Formula  Symmetry  Functional  Predicted band gap E_g [eV]
Li4PoCl2  I4_1/amd, No. 141  ML-GW (G0W0@r2SCAN)  4.28